Compound	Symmetry	Theory	n(589 nm)
AlLuBN₃	P6₃	an ML model of an independent-particle absorption spectrum (r²SCAN+rVV10, shifted to HSE06's gap)	2.2
BaCrO4	Cmmm	ML-r²SCAN shifted to the HSE06 gap	2.1
sodium iron niobium oxide (NaFeNb₂O₇)	P2₁/c	ML-r²SCAN shifted to the HSE06 gap	2.2
AgSb₃O₄Br₂	P1	ML-r²SCAN shifted to the HSE06 gap	2.4
Si2H4AgN3O2	P21/c	ML-r²SCAN+rVV10 shifted to the HSE06 gap	1.8
PdHF₆	C2/m	ML-r²SCAN+rVV10 shifted to the HSE06 gap	2.2
Fe₄La₂CaBa₅O₁₅	Cc	ML-r²SCAN+U shifted to the HSE06 gap	2.0
barium lead bromide (BaPb₃Br₈)	R3̄m	ML-r²SCAN shifted to the HSE06 gap + SOC	2.3